# Output of a DFT surrogate for materials that may not exist (not first-principles results)

crystal & functional & remark & n-type Schottky barrier height [eV] \\
\hline
Ir(111)/single-layer antimonene & ML-r²SCAN+rVV10 with HSE06 band edges & this method failed a lab check & 1.0 \\
MoSi$_{2}$(110)/single-layer α-In$_{2}$Se$_{3}$ (tetrahedral In down) & ML-r²SCAN+rVV10 with HSE06 band edges & this method failed a lab check & 0.1 \\
Pt(111)/single-layer ZrS$_{3}$ & ML-r²SCAN+rVV10 with HSE06 band edges & this method failed a lab check & 0.3 \\
monolayer ZrSe2 on AuIn2(111) & ML-r²SCAN+rVV10 with HSE06 band edges & this method failed a lab check & 0.2 \\
monolayer Sb2Te3 on RuAl(110) & ML-r²SCAN+rVV10 with HSE06 band edges & this method failed a lab check & -0.1 \\
Re(10-10)/single-layer PtS$_{2}$ & ML-r²SCAN+rVV10 with HSE06 band edges & this method failed a lab check & 1.8 \\
VSe$_{2}$/single-layer WSi$_{2}$N$_{4}$ & ML-r²SCAN+rVV10 with HSE06 band edges & this method failed a lab check & 2.2 \\
IrTe$_{2}$/single-layer Bi$_{2}$Te$_{3}$ & ML-r²SCAN+rVV10 with HSE06 band edges & this method failed a lab check & -0.2 \\
monolayer MoSSe (S side down) on VTe2 & ML-r²SCAN+rVV10 with HSE06 band edges & this method failed a lab check & 0.5 \\
Ni(100)/single-layer MoSSe (S side down) & ML-r²SCAN+rVV10 with HSE06 band edges & this method failed a lab check & 0.7 \\
Pd(110)/single-layer HfSe$_{2}$ & ML-r²SCAN+rVV10 with HSE06 band edges & this method failed a lab check & 0.4 \\
In(101)/single-layer α-In$_{2}$Se$_{3}$ (tetrahedral In down) & ML-r²SCAN+rVV10 with HSE06 band edges & this method failed a lab check & 0.2 \\
CoSi$_{2}$(111)/single-layer GeSe & ML-r²SCAN+rVV10 with HSE06 band edges & this method failed a lab check & 1.2 \\
1T-TaSe$_{2}$/single-layer WSe$_{2}$ & ML-r²SCAN+rVV10 with HSE06 band edges & this method failed a lab check & 1.4 \\
Re(10-10)/single-layer SnS$_{2}$ & ML-r²SCAN+rVV10 with HSE06 band edges & this method failed a lab check & 0.9 \\
monolayer InSe on Cr(110) & ML-r²SCAN+rVV10 with HSE06 band edges & this method failed a lab check & 0.9 \\
monolayer WSe2 on Sb(01-12) & ML-r²SCAN+rVV10 with HSE06 band edges & this method failed a lab check & 0.8 \\
Sn(101)/single-layer PtTe$_{2}$ & ML-r²SCAN+rVV10 with HSE06 band edges & this method failed a lab check & 0.7 \\
ZrSiTe/single-layer WSSe (Se side down) & ML-r²SCAN+rVV10 with HSE06 band edges & this method failed a lab check & 1.6 \\
monolayer PtTe2 on ZrSiSe & ML-r²SCAN+rVV10 with HSE06 band edges & this method failed a lab check & 0.9 \\
Ir(100)/single-layer ZrSe$_{2}$ & ML-r²SCAN+rVV10 with HSE06 band edges & this method failed a lab check & 0.5 \\
monolayer GaTe on Ir(100) & ML-r²SCAN+rVV10 with HSE06 band edges & this method failed a lab check & 0.9 \\
NbSe$_{2}$/single-layer WSSe (S side down) & ML-r²SCAN+rVV10 with HSE06 band edges & this method failed a lab check & 1.5 \\
Ta$_{2}$Se/single-layer HfS$_{2}$ & ML-r²SCAN+rVV10 with HSE06 band edges & this method failed a lab check & 0.2 \\
VTe$_{2}$/single-layer InSe & ML-r²SCAN+rVV10 with HSE06 band edges & this method failed a lab check & 0.8 \\
Pd(111)/single-layer PtSe$_{2}$ & ML-r²SCAN+rVV10 with HSE06 band edges & this method failed a lab check & 1.2 \\
Nb(110)/single-layer α-In$_{2}$Se$_{3}$ (octahedral In down) & ML-r²SCAN+rVV10 with HSE06 band edges & this method failed a lab check & 0.4 \\
Os(0001)/single-layer α-In$_{2}$Se$_{3}$ (octahedral In down) & ML-r²SCAN+rVV10 with HSE06 band edges & this method failed a lab check & -0.2 \\
V(110)/single-layer MoSi$_{2}$N$_{4}$ & ML-r²SCAN+rVV10 with HSE06 band edges & this method failed a lab check & 0.1 \\
Sn(100)/single-layer MoSSe (S side down) & ML-r²SCAN+rVV10 with HSE06 band edges & this method failed a lab check & 0.3 \\
Bi(0001)/single-layer α-In$_{2}$Se$_{3}$ (tetrahedral In down) & ML-r²SCAN+rVV10 with HSE06 band edges & this method failed a lab check & 0.3 \\
Sb(01-12)/single-layer SnSe & ML-r²SCAN+rVV10 with HSE06 band edges & this method failed a lab check & 0.9 \\